# Neural-network predictions (not first-principles results)

monoclinic Zr2SiSb3 (P21/m, monoclinic), Sb/Zr site exchange, charge: 0; ML-DFT-r2SCAN; energy to exchange two nearby atoms: 3.11 eV
orthorhombic Bi16Pa4Y3LaCa8 (Pna21, orthorhombic); ML-DFT-HSE06; estimated band gap: 0.15 eV
Nd3HoO6 (Fdd2), interstitial Nd; ML-r²SCAN with HSE06 band edges (remark: further charges may be stable; 4f levels left out); transition level above valence band (+1/0): 4.55 eV
Mg3SSe2 (Cc), (010) surface; ML-DFT-r2SCAN; ionization potential: 6.53 eV
cubic Sr3NaO3F (I-43m, cubic); ML-DFT-r2SCAN; bulk modulus: 72 GPa
Si(001)–Y2C interface; ML-DFT-r2SCAN; interface energy: -0.38 J/m²
Ca2LuVGeO8 (Cc), temperature: 300; ML-DFT-r2SCAN; mean lattice thermal conductivity with one isotope of each element at 300 K by the Boltzmann equation in r2SCAN: 1.77 W/(m K)
68GeO2-29HfO2-3CaO glass (mol%); ML-r²SCAN+rVV10 (remark: a learned potential made the glass); formation energy: -2.32 eV/atom
monoclinic lithium thallium bismuth sulfide (Li2TlBi3S6) (C2/m, monoclinic); ML-HSE06 with spin-orbit coupling where it matters, averaged at 300 K, over all directions; mean hole mass in HSE06: 0.35 mₑ
monoclinic CrLaCaTeO6 (Pc, monoclinic); ML-r²SCAN+U; mean electron mass: 1.78 electron masses
double-layer ZnSbAs2F; ML-r²SCAN+rVV10 (remark: this method failed a lab check); work of separation: 0.327 J/m²
monolayer WSi2N4 on TaS2; ML-r²SCAN+rVV10; unrelaxed work of separation: 0.33 J/m²